According to ML-DFT (r2SCAN), Ti2GeTe2WO12 [P-1, #2] has an electronic contribution to the dielectric constant from r2SCAN of 5.33.
At the ML-r2SCAN+U and HSE06 level, ScVO3 (scandium vanadium oxide) [Ibca, #73] shows a high-frequency dielectric constant of 4.51.
According to ML-DFT (r2SCAN), K3MgZn2Ga3Te9 [I-42d, #122] has an electronic contribution to the dielectric constant from r2SCAN of 6.63.
According to ML-hybrid DFT (HSE06), ThCuSe3 (thorium copper selenide) [C2/c, #15] has a high-frequency dielectric constant of 8.9.